# Output of a DFT surrogate for possibly hypothetical materials (not simulated directly)

Compound & Space group & Functional & Reflectivity at 633 nm [%] \\
\hline
FeOs4Zr5 & P4/mmm & ML-r²SCAN & 53 \\